compound, space group, theory, heat of formation [eV/atom]
Sc2AlGa10Si4OsPt6, Aea2, ML-OFR2, -0.65